## Mg₃Al₆Ni₂Sb₂Pd₅ (#59)
ML-r2SCAN results
elastic constant C33: 167 GPa

## SmYTeO6 (P-3)
ML-r2SCAN results
elastic constant C33: 179 GPa